Rb₂GaP₃O₁₀ [#14]; ML-HSE06; estimated energy gap 6.68 eV
Ba₂YNiMoN₅ [#139]; ML-r2SCAN; hole effective mass mp* 1.33 m_0
In₄PtSe₂S₆ [#160]; ML-r2SCAN+rVV10; bulk modulus K 57 GPa
Ca₆Mg₃Ag [#11], (101)-oriented surface; ML-r2SCAN; E_vac − EF 2.96 eV
Na₆ZnF₈ [#225]; ML-HSE06+D3; estimated energy gap 7.56 eV
TiCu₆Zn [#12]; ML-r2SCAN; plasma frequency 3.87 eV
HfTi₂Ir [#71]; ML-r2SCAN; plasma frequency 3.94 eV
Ca2MnCo2Rh7O17 [Pm], Rh and Mn on each other's sites, charge: 0; ML-r2SCAN+U; ΔE for site exchange of a nearby atom pair -0.05 eV
Tl(0001) on HfSi2(101) (C49 structure); ML-r2SCAN+rVV10 (remark: this method failed a lab check); interface separation energy 1.20 J/m^2
Ga₄FeB₄Ir₃ [#216]; ML-r2SCAN; orientation-averaged linear expansion coefficient α(300 K) 8.6 ppm/K
Sr₂Sc₂Se₅ [#2]; ML-r2SCAN and r2SCAN+rVV10; static dielectric constant 15.5
ZrPd3 on GaN(10-10); ML-r2SCAN; γ_int 1.34 J/m^2